* thallium palladium sulfide (Tl3PdS2) [R3m]: ML-r2SCAN+rVV10 estimated energy gap 0.00 eV
* nickel vanadium oxide (Ni7VO16) [P-3m1]: ML-r2SCAN+U estimated energy gap 0.68 eV